Machine-learning estimates, not calculations

When a complex of substitutional Ga on the Sn sublattice and Si substituting for Sn in rutile SnO2 is calculated with surrogate HSE06, the energy gain upon Ga_Sn(0) + Si_Sn(+1) → Ga_Sn–Si_Sn(+1) is 0.63 eV.
When a nearest-neighbor pair of Mg in place of one Hf atom and a B atom occupying a Si site in hafnon, HfSiO4 is calculated with ML-HSE06 (remark: shallow levels aren't counted), the ε(-1/-2) measured down from the conduction band edge is 5.47 eV.
We ran ML-predicted HSE06 on Ca on the Al site beside Ag replacing an Al atom in α-Al2O3 (remark: shallow levels aren't counted) and found that its ε(-2/-3) referenced to the valence band edge is 2.93 eV.
We ran ML-HSE06 on W on Hf's site next to interstitial Li in ferroelectric orthorhombic HfO2 and found that its stabilization energy of the pair in W_Hf(-4) + Li_i(+1) → W_Hf–Li_i(-3) is 1.58 eV.
We ran estimated r2SCAN on Ga_i with charge +3 in GeO2 (rutile) and found that its diffusion barrier is 0.31 eV.
When one F atom in place of a host C atom in the first coordination shell of the N_Si substitutional defect in 4H-SiC in P63mc is calculated with ML-HSE06 (remark: shallow levels aren't counted), the +1/0 ionization level above the VBM is 2.06 eV.
When a La_Ga substitution beside Fe substituting for Ga in wurtzite GaN is calculated with ML-predicted HSE06, the binding energy for Fe_Ga(0) + La_Ga(+1) → Fe_Ga–La_Ga(+1) is 0.44 eV.
When Be_Si + V_Si complex in NiSi2 (fluorite-type) is calculated with ML-estimated r2SCAN, the hopping barrier for long-range diffusion is 1.57 eV.
We ran estimated HSE06 on an As_N substitution paired with Zr at an Al site in wurtzite AlN in P63mc (remark: shallow levels aren't counted) and found that its transition level above valence band (0/-1) is 4.97 eV.
When vanadium migration by the interstitial mechanism in C in Fd-3m (diamond-cubic, charge +2) is calculated with ML-HSE, the migration barrier is 2.41 eV.
We ran ML-r2SCAN on La_Mg bound to a nearest-neighbour Mg vacancy [-1] in MgO (rock-salt) and found that its migration energy is 3.11 eV.
We ran surrogate HSE06 on one Hf atom in place of a host Ga atom adjacent to O substituting for As in CuAu-I ordered InGaAs2 (an ordered alloy) and found that its Fermi-level-dependent binding energy at the valence band's top is 0.04 eV.
When Se on Si's site next to interstitial H in silicon is calculated with ML-HSE06 (remark: shallow levels aren't counted), the +1/0 level, VBM-referenced is 1.04 eV.
When a complex of phosphorus replacing a gallium atom and a cobalt interstitial in β-Ga2O3 is calculated with ML-estimated HSE06, the binding energy of the +1 complex is 0.6 eV.
We ran ML-predicted HSE06 on the nearest-neighbour pair of the S_O substitutional defect and substitutional Cd on the Zn site in zincite (ZnO) (remark: shallow levels aren't counted) and found that its transition level for +1/0 relative to the VBM is 0.54 eV.
We ran surrogate HSE06 on a complex of a Br atom occupying an O site and a missing O atom in rutile TiO2 and found that its binding energy associated with Br_O(+3) + v_O(+2) → Br_O–v_O(+5) is 0.25 eV.